a film of Cr(111) on AlN(112̄0) was studied in ML-r²SCAN+rVV10 (remark: this method failed a lab check), where its work of separation equals 2.5 J/m².
a film of Ni₃P(110) on trigonal GeO₂(101̄1) was studied in ML-r²SCAN+rVV10 (remark: this method failed a lab check), where its work of separation equals 1.6 J/m².
Within ML-r²SCAN+rVV10, a film of RbSmSe₂(101̄4) on HgF₂(111) (remark: this method failed a lab check) is found to have a work of separation of 1.2 J/m².
a film of La₂SiO₅(100) on GaPO₄(0001) was studied in ML-r²SCAN+rVV10 (remark: this method failed a lab check), where its work of separation equals 2.0 J/m².
Within ML-r²SCAN+rVV10, I4/mmm HfH2(101) on R-3m KLaO2(10-14) (remark: this method failed a lab check) is found to have a work of separation of 0.9 J/m².
a film of PbF₂(111) on YTaO₄(111̄), fit 3 was studied in ML-r²SCAN+rVV10 (remark: this method failed a lab check), where its work of separation equals 1.1 J/m².
a film of ZrSi₂(001) on NaI(100) was studied in ML-r²SCAN+rVV10 (remark: this method failed a lab check), where its work of separation equals 0.4 J/m².
Within ML-r²SCAN+rVV10, a film of AlGa₃N₄(010) [wurtzite (11-20)] on cubic TaN(100) (remark: this method failed a lab check) is found to have a work of separation of 2.6 J/m².
Within ML-r²SCAN+rVV10, P4/nmm Bi2OS2(001) on C2/c Ta2O5(100) (remark: this method failed a lab check) is found to have a work of separation of 0.7 J/m².
a film of TaB₂(101̄1) on K₂SO₄(100) was studied in ML-r²SCAN+rVV10 (remark: this method failed a lab check), where its work of separation equals 0.4 J/m².
P63/mmc Re(0001) on Pmmn TaNi3(010) was studied in ML-r²SCAN+rVV10 (remark: this method failed a lab check), where its work of separation equals 5.4 J/m².
a film of TiAl(110) on CuGaSe₂(101) was studied in ML-r²SCAN+rVV10 (remark: this method failed a lab check), where its work of separation equals 1.7 J/m².
a film of ScSe(100) on Sr₃BiN(110) was studied in ML-r²SCAN+rVV10 (remark: this method failed a lab check), where its work of separation equals 0.5 J/m².
a film of BeS(110) on CuInSe₂(101) was studied in ML-r²SCAN+rVV10 (remark: this method failed a lab check), where its work of separation equals 0.3 J/m².
a film of hexagonal La(0001) on SrZn₂As₂(101̄1) was studied in ML-r²SCAN+rVV10 (remark: this method failed a lab check), where its work of separation equals 1.4 J/m².
Within ML-r²SCAN+rVV10, a film of NbTe₂(101̄) on β-W(100) (remark: this method failed a lab check) is found to have a work of separation of 2.1 J/m².
a film of WC(112̄0) on InF₃(101̄4) was studied in ML-r²SCAN+rVV10 (remark: this method failed a lab check), where its work of separation equals 2.2 J/m².
Within ML-r²SCAN+rVV10, a film of Cu(100) on TiSi₂(010) [Cmcm] (remark: this method failed a lab check) is found to have a work of separation of 3.3 J/m².
Within ML-r²SCAN+rVV10, a film of KBr(100) on AlInAs₂(100) [zincblende (110)] (remark: this method failed a lab check) is found to have a work of separation of 0.2 J/m².
Within ML-r²SCAN+rVV10, a film of Hg₃S₂Cl₂(100) on Ge₂Sb₂Te₅(0001) (remark: this method failed a lab check) is found to have a work of separation of 0.4 J/m².
Pm-3m Ni3Si(110) on R-3 MgPSe3(0001) was studied in ML-r²SCAN+rVV10 (remark: this method failed a lab check), where its work of separation equals 1.9 J/m².
a film of Na(100) on AuSn₄(010), fit 3 was studied in ML-r²SCAN+rVV10 (remark: this method failed a lab check), where its work of separation equals 1.1 J/m².
a film of GeAsSe(001) on Cu₁₅Si₄(110) was studied in ML-r²SCAN+rVV10 (remark: this method failed a lab check), where its work of separation equals 1.1 J/m².
a film of Pd₇Se₄(110) on GeAsSe(001) was studied in ML-r²SCAN+rVV10 (remark: this method failed a lab check), where its work of separation equals 0.9 J/m².